Surrogate-model predictions

ZB gallium(III) arsenide, silicon–nickel defect pair (Si$_{Ga}$–Ni$_{i}$) by ML-estimated HSE06 -> complex binding energy for Si$_{Ga}^{1+}$ + Ni$_{i}^{0}$ -> (Si$_{Ga}$–Ni$_{i}$)$^{1+}$ (energy cost of separating the pair) 0.1 eV
4H-silicon carbide (space group #186), vacancy-assisted diffusion of substitutional zinc on carbon sites, doubly positive by estimated r2SCAN -> migration barrier 4.31 eV
hafnon (hafnium orthosilicate), sodium–silicon defect pair (Na$_{Si}$–Si$_{Hf}$) by ML-estimated HSE06 (remark: shallow levels aren't counted) -> double acceptor level (2-/1-) above E$_v$ 2.59 eV
BN (space group P63/mmc), K migration by the interstitial mechanism, hexagonal, charge +1 by ML-estimated r2SCAN -> migration barrier 0.43 eV
monoclinic ordered Hf$_{0.5}$Zr$_{0.5}$O$_2$ (space group #7), scandium–silicon defect pair (Sc$_{Hf}$–Si$_{Zr}$), an ordered alloy by surrogate HSE06 (remark: shallow levels aren't counted) -> donor level (0/1+) above E$_v$ 0.75 eV
rutile stannic oxide (space group #136), bromine–lithium defect pair (Br$_{O}$–Li$_{Sn}$) by estimated HSE06 (remark: shallow levels aren't counted) -> transition level (1+/3+) above E$_v$ 0.66 eV
diamond cubic silicon, nickel interstitial neighboring a vanadium interstitial by ML-estimated HSE06 -> complex binding energy for Ni$_{i}^{0}$ + vanadium$_{i}^{0}$ -> (Ni$_{i}$–vanadium$_{i}$)$^{0}$ (energy cost of separating the pair) 0.42 eV
alpha-Al2O3 (space group R-3c), Cd on Al's site next to Na on Al's site by estimated HSE06 (remark: shallow levels aren't counted) -> acceptor level (1-/0) above E$_v$ 1.22 eV
beta-gallium(III) oxide, lithium atom occupying a gallium lattice site neighboring a vanadium interstitial by estimated HSE06 -> complex binding energy for Li$_{Ga}^{0}$ + vanadium$_{i}^{3+}$ -> (Li$_{Ga}$–vanadium$_{i}$)$^{3+}$ (energy cost of separating the pair) 2.1 eV
C (space group Fd-3m), Al on C's site next to interstitial N by estimated HSE06 (remark: shallow levels aren't counted) -> donor level (0/1+) above E$_v$ 0.76 eV
ZrO2 (space group P42/nmc), Pd migration by the interstitial mechanism, tetragonal, charge +2 by surrogate r2SCAN -> migration barrier 2.21 eV
α-quartz SiO2 (space group P3221), Sc on Si's site next to interstitial F by ML-predicted HSE06 (remark: shallow levels aren't counted) -> donor level (0/1+) below E$_c$ 7.4 eV